Rough figures, taken from calculations and perturbed at random.

The ε(-/0) − Ev obtained with approximate r2SCAN for the La vacancy in hexagonal La2O3 (remark: the host may rearrange around v_La(0); the host may rearrange around v_La(-1)) is 0.0 eV.
For a system consisting of Ca on the Sn site in rutile SnO2, the approximate PBE0 ε(0/+) − Ev is about 0.5 eV.
In the case of Ga on Zn's site next to interstitial H in InGaZnO4 (P2/m, an ordered alloy) (remark: at or just beyond a band edge in HSE06), the ε(0/2+) − Ev from approximate PBE0 is about 3.5 eV.
The ε(3-/2-) − Ev for the O vacancy in tetragonal HfSiO4 (I4_1/amd) (remark: some electrons of v_O(-3) may be the host's own), according to approximate r2SCAN, is about 5.85 eV.
Based on approximate PBE0, the ε(-/0) − Ev for a complex of Mg on the Hf site and W on the Hf site in monoclinic HfZrO4 (Pc, an ordered alloy) is estimated at 3.80 eV.
For Ti on Ga's site next to interstitial O in β-Ga2O3 (C2/m), we find the approximate HSE06 ε(-/+) − Ev to be about 2.82 eV.
Entry for C on O's site next to P on Si's site in α-quartz SiO2 (P3221) (remark: C_O–P_Si(-1) is lower with its parts further apart): approximate PBE0 ε(-/0) − Ev = about 5.45 eV.
Going by approximate HSE06, the ε(-/+) − Ev for Ge on Zr's site next to N on O's site in monoclinic ZrO2 (P21/c) should be about 2.28 eV.
The approximate PBE0 number for the ε(0/+) − Ev of a complex of Lu on the Hf site and Zr on the Hf site in monoclinic HfO2 is about 0.27 eV.
With the approximate PBE0 functional, the ε(+/2+) − Ev for a complex of N on the O site and interstitial H in α-Al2O3 works out to 1.2 eV.
Estimated ε(2-/-) − Ev for a complex of N on the Te site and the Zn vacancy in zinc-blende ZnTe (remark: N_Te–v_Zn can rearrange into a lower defect) (approximate HSE06): 0.47 eV.
We report the approximate HSE06 ε(3-/-) − Ev for a complex of Mg on the Hf site and Sc on the Hf site in baddeleyite-type HfO2 as 1.9 eV.
In approximate HSE06, the ε(0/+) − Ev associated with Al on Ti's site next to Mg on Ti's site in rutile TiO2 (P42/mnm) (remark: sensitive to the host's soft mode; the host may rearrange around Al_Ti–Mg_Ti(+1)) is 0.29 eV.
Density functional theory with approximate r2SCAN puts the ε(3-/+) − Ev for a complex of N on the O site and the La vacancy in rhombohedral perovskite LaAlO3 at about 0.94 eV.
